Machine-learning estimates, not calculations

crystal, theory, W_sep [J/m^2]
nickel arsenide (10-10) [P63/mmc] on a CoSn(0001) [P6/mmm] substrate, estimated r2SCAN+rVV10, 2.51
aluminum phosphide (111)A [F-43m] on a zirconium molybdate (20-1) [C2/c] substrate, estimated r2SCAN+rVV10, 1.49